Q: What does ML-r²SCAN+rVV10 with HSE06 band edges give for P-3m1 NiTe2(0001) on Pmn21 Cu3PSe4(010) (remark: this method failed a lab check)?
A: The electron barrier is 0.50 eV.

Task: estimate the ML-r²SCAN+rVV10 result for a-Ag65Si15Se20 (remark: a learned potential made the glass).
Answer: formation energy 0.04 eV/atom

Q: What does ML-r²SCAN+D4 give for Zr4N3Te2 [P-3m1]?
A: The formation energy is -1.56 eV per atom.

Task: estimate the ML-r²SCAN with HSE06 band edges result for the TiIr3/AlGaSb2(001) interface (remark: this method failed a lab check).
Answer: electron barrier 0.58 eV

Task: estimate the ML model of an optimally tuned hybrid result for In2WN4 [Ia-3].
Answer: estimated band gap 2.59 eV

Task: estimate the ML-vdW-DF-cx result for Ir2As [P4/nmm].
Answer: formation energy -0.03 eV per atom

Q: What does ML-r²SCAN+rVV10 give for face-centered cubic Al(111) grown on orthorhombic CrB(010) (remark: this method failed a lab check)?
A: The work of separation is 4.50 J/m².

Task: estimate the ML-r2SCAN result for the (10-10) surface of Zr3B4Bi2 [P-6m2].
Answer: surface energy 1.16 J/m²

Task: estimate the ML-HSE06 on a learned potential's paths result for Ba_{i} migration in trigonal BaSO4 [P-31m, trigonal] (ion charge: 2, path: the easiest).
Answer: migration barrier 0.79 eV

Q: What does ML-r²SCAN with HSE06's shift give for amorphous 66.7HfO2·17.3Nb2O5·16La2O3 (remark: a learned potential made the glass; this method failed a lab check)?
A: The estimated Tauc gap is 4.55 eV.

Q: What does ML-r²SCAN+rVV10 give for Rh(111) on Ca-ended CaZrO3(010) (orthorhombic perovskite structure) (remark: this method failed a lab check)?
A: The work of separation is 1.33 J/m².

Q: What does ML-r2SCAN give for tetragonal Y2HfZrPd4 [P4/mmm, tetragonal]?
A: The estimated band gap is 0.00 eV.

Q: What does ML-r2SCAN give for PrNdY2Ho2Si4 [R-3m]?
A: The shear modulus is 41.0 GPa.

Task: estimate the ML-r2SCAN result for the (111) facet of orthorhombic K2NaBO3 [Cmme, orthorhombic].
Answer: ionization potential 2.87 eV

Q: What does ML-r²SCAN+U+rVV10 give for Pb2InBr6 [R-3]?
A: The hole mass is 3.7 m_e.

Task: estimate the ML-r²SCAN+rVV10 result for the (100) surface of AgCrP2S6 [P2/c] (from the bulk band edges).
Answer: ionization potential 6.07 eV

Q: What does ML-r2SCAN give for Ca2ZnIn6 [Cmmm]?
A: The plasma frequency is 5.69 eV.

Q: What does ML-r²SCAN+rVV10 give for amorphous Sn16W84 (remark: a learned potential made the glass)?
A: The density is 16.03 g/cm³.

Q: What does ML-r²SCAN+rVV10 with HSE06 band edges give for Ir(111) on a Ta2O5(110) substrate?
A: The electron barrier is 2.27 eV.

Q: What does ML-r²SCAN+rVV10 give for the (110) facet of chalcopyrite MgGeSb2 (from the bulk band edges)?
A: The ionization potential is 4.78 eV.

Task: estimate the ML-r²SCAN with HSE06 band edges result for the NbIr/diamond(111) interface (remark: this method failed a lab check).
Answer: electron barrier 4.14 eV

Q: What does ML-HSE06 give for the (110) facet of monoclinic PbBiO(AsO4) [C2/m, monoclinic] (from the bulk band edges)?
A: The ionization potential is 6.16 eV.

Q: What does ML-r²SCAN with HSE06 band edges give for the ZrAg/diamond(110) interface (remark: this method failed a lab check)?
A: The electron barrier is 4.37 eV.

Q: What does ML-r²SCAN+rVV10 give for monoclinic AgAlF5 [C2/c, monoclinic]?
A: The estimated band gap is 1.09 eV.

Q: What does ML-r²SCAN+rVV10 give for the (021) facet of monoclinic ordered Cd0.125Zn0.875P2 [C2, monoclinic]?
A: The surface energy is 0.90 J/m².

Task: estimate the ML-HSE06 + spin-orbit coupling result for the In0.1875Ga0.8125As–In0.125Al0.875As0.9375Sb0.0625 heterointerface, coherently strained to (001)-oriented In0.125Ga0.875P (remark: this method failed a lab check).
Answer: hole barrier from the first layer into the second 0.38 eV

Q: What does ML-r²SCAN+rVV10 give for orthorhombic K3Cu3Th2S7 [Cmcm, orthorhombic]?
A: The estimated band gap is 1.51 eV.

Q: What does ML-r²SCAN+rVV10 give for a-Ge7Se71S22 (remark: a learned potential made the glass)?
A: The formation energy is 0.04 eV/atom.

Task: estimate the ML-r²SCAN+rVV10 result for Pt3O3N2 [Cmcm].
Answer: formation energy -0.17 eV per atom

Task: estimate the ML-r²SCAN+rVV10 result for a-Hf0.56Zr0.44O0.839N0.774 (remark: a learned potential made the glass).
Answer: density 8.09 g/cm³

Q: What does ML-r²SCAN+rVV10 give for a-Ag7Ge18Sb8Se67 (remark: a learned potential made the glass)?
A: The Young's modulus is 18.6 GPa.

Q: What does ML-r²SCAN+rVV10 give for hexagonal CaCu3Ga2 [P6/mmm, hexagonal]?
A: The formation energy is -0.27 eV per atom.